Machine-learning estimates, not calculations

Crystal	Theory	Remark	Work of separation [J/m²]
Ba(110) coating on Ca-terminated orthorhombic perovskite-structured CaTiO$_3$(010)	surrogate r2SCAN+rVV10	this method failed a lab check: a work of adhesion's change between two substrates	0.53
YRh$_2$(110) grown on RbLuSe$_2$(10$\bar{1}$4)	surrogate r2SCAN+rVV10	this method failed a lab check: work of separation	1.31
tetragonal MoO$_2$(100) grown on Ca(100)	surrogate r2SCAN+rVV10	-	2.73
Pnnm In4Se3(010) on I-42d CdSnAs2(100)	surrogate r2SCAN+rVV10	-	0.24
Cs(111) grown on NbGe$_2$(0001)	surrogate r2SCAN+rVV10	-	0.9
NbB$_2$(10$\bar{1}$1) grown on TaN(11$\bar{2}$0) [P$\bar{6}$2m]	surrogate r2SCAN+rVV10	-	2.33
HfN(100) grown on TaB$_2$(10$\bar{1}$2)	surrogate r2SCAN+rVV10	-	4.15
TlAlF$_4$(001) grown on CaWO$_4$(001)	surrogate r2SCAN+rVV10	-	0.31
Ti$_5$Te$_4$(100) grown on NiSb(10$\bar{1}$0)	surrogate r2SCAN+rVV10	-	1.04
YbHg(110) grown on AlF$_3$(01$\bar{1}$2)	surrogate r2SCAN+rVV10	this method failed a lab check: work of separation	1.15
Pm-3m PbTiO3(100) on P4/nmm LaSF(001)	surrogate r2SCAN+rVV10	-	1.15
Fm-3m Rh(110) on Pm-3n Mo3Ge(100)	surrogate r2SCAN+rVV10	-	5.64
NbIr$_3$(111) grown on rhombohedral InSe(0001)	surrogate r2SCAN+rVV10	this method failed a lab check: work of separation	1.15
Fd-3m Bi2Ir2O7(110) on Ama2 Sr2SnS4(010)	surrogate r2SCAN+rVV10	this method failed a lab check: work of separation	1.31
Pb(110) grown on Ru(10$\bar{1}$1)	surrogate r2SCAN+rVV10	-	2.63
MnPS$_3$(001) grown on B$_6$P(01$\bar{1}$2)	surrogate r2SCAN+rVV10	-	1.06
Pt$_2$Si(112) grown on Cr$_5$B$_3$(101)	surrogate r2SCAN+rVV10	-	4.01
TiRe(110) grown on CuSbS$_2$(001)	surrogate r2SCAN+rVV10	this method failed a lab check: work of separation	3.1
Pm-3m Fe4N(100) on C2/m Ni3Sn4(001)	surrogate r2SCAN+rVV10	-	3.41
Na(110) on Sr-ended SrZrO3(101) (orthorhombic perovskite structure)	surrogate r2SCAN+rVV10	this method failed a lab check: a work of adhesion's change between two substrates	0.51
Au(111) coating on calcium hexaboride-structured LaB$_6$(111)	surrogate r2SCAN+rVV10	this method has passed no lab check, and failed one on pairs that react	1.41
RuS$_2$(100) grown on Bi$_2$TeO$_6$(010)	surrogate r2SCAN+rVV10	-	1.59
Gd$_2$BiO$_2$(101) grown on LiGa(111)	surrogate r2SCAN+rVV10	-	1.14
α-W(110) grown on CaZnF$_4$(001)	surrogate r2SCAN+rVV10	this method failed a lab check: work of separation	1.15
Nb$_3$B$_2$(100) grown on SrMg$_2$Sb$_2$(10$\bar{1}$1)	surrogate r2SCAN+rVV10	this method failed a lab check: work of separation	1.67
HoTl(100) grown on TiIr$_3$(110)	surrogate r2SCAN+rVV10	-	4.78
Ta$_2$C(0001) grown on ZnSnP$_2$(101)	surrogate r2SCAN+rVV10	this method failed a lab check: work of separation	3.11
ZrSiO$_4$(100) grown on MgAl$_2$C$_2$(0001)	surrogate r2SCAN+rVV10	-	1.3
Ag(100) grown on hexagonal CdSe(0001)A	surrogate r2SCAN+rVV10	this method failed a lab check: work of separation	0.92
CrO$_2$(100) grown on Mo(110)	surrogate r2SCAN+rVV10	-	2.95
AlAs(100) grown on PdS$_2$(001)	surrogate r2SCAN+rVV10	-	0.64
Pmmn Cu3Al(100) on P63/mmc Hf(0001)	surrogate r2SCAN+rVV10	-	3.84